Machine-learning estimates for materials that may not exist.

Task: estimate the ML-r2SCAN result for rhombohedral NiGaSb (space group R-3m, rhombohedral).
Answer: AU 0.5

Task: estimate the ML-r2SCAN result for tetragonal CoRh5Ir4 (space group P4/mmm, tetragonal).
Answer: AU 0.3

Task: estimate the ML-r²SCAN+rVV10 result for orthorhombic Cs2In3Si4Hg4S9 (space group Cmc21, orthorhombic).
Answer: AU 1.4

Task: estimate the ML-r2SCAN result for cubic NbBa10 (space group Fd-3m, cubic).
Answer: AU 1.3

Task: estimate the ML-r2SCAN result for triclinic Na10Li5Sn3P9 (space group P-1, triclinic).
Answer: AU 0.3

Q: What does ML-r²SCAN+rVV10 give for triclinic C24H38Ge2 (space group P-1, triclinic)?
A: The AU is 2.7.

Task: estimate the ML-r2SCAN result for hexagonal LaYPt2 (space group P-62m, hexagonal).
Answer: AU 0.24

Q: What does ML-r2SCAN give for GaSiAgIn (space group F-43m)?
A: The AU is 2.5.